A machine-learned model estimated all of the following values to approximate the stated functional; they are not calculations or measurements. Some random noise has been added.

Applied to the Ru interstitial at the interface of V5Si3 on SiGe(001) (remark: an idealized interface), estimated r2SCAN gives the interface segregation energy (lowest-energy interface site minus semiconductor bulk site) as -3.26 eV.
The estimated r2SCAN interfacial segregation energy (energy at the preferred interface site, taking the semiconductor interior as zero) for interstitial Mo where Ir meets SiGe(110) (remark: an idealized interface) is -2.53 eV.
Result for the N interstitial at the Ni3Sb (relaxed from COD 1537947)/Si(111) interface (remark: an idealized interface), estimated r2SCAN level, segregation energy (final minus initial energy as the dopant leaves the semiconductor interior for the best interface site): about -1.4 eV.
The entry for Te on a host lattice site at the Ge(001) face beneath a layer of TiAl2 (remark: an idealized interface) records the estimated r2SCAN segregation energy (negative when the best interface site is more stable than a site inside the semiconductor) as about -2.4 eV.
Question: For the Ta_i defect placed at the Hf5Si3-on-Si(111) interface (remark: an idealized interface), what is the segregation energy (negative when the best interface site is more stable than a site inside the semiconductor) in estimated r2SCAN? Answer: about -2.9 eV.
Estimated r2SCAN segregation energy (energy change on moving the dopant from inside the semiconductor to its most stable interface site) for the In-on-Ge substitution at the buried interface of Zr2Rh-covered Ge(111) (remark: an idealized interface): about -0.6 eV.
Estimated r2SCAN interfacial segregation energy for Sb at a site normally held by Si at the interface between IrGa and Si(110) (remark: an idealized interface): -1.5 eV.
The interfacial segregation energy for a single P atom replacing Si at the plane of contact between VGe2 and Si(111) (remark: an idealized interface), according to estimated r2SCAN, is -0.90 eV.
The estimated r2SCAN data give the interfacial segregation energy for the CaGe/Si(110) interface with substitutional P (remark: an idealized interface) as about -1.2 eV.
Note on the Ga_Si substitutional defect at the Si(111) face beneath a layer of W (remark: an idealized interface): segregation energy (negative when the best interface site is more stable than a site inside the semiconductor) with estimated r2SCAN is -0.5 eV.
Here the segregation energy (minimum dopant energy over interface sites minus its energy within the semiconductor) for an interstitial Cl atom at the junction of Hf (hcp) and Ge(110) (remark: an idealized interface) is given by estimated r2SCAN as about -3.3 eV.
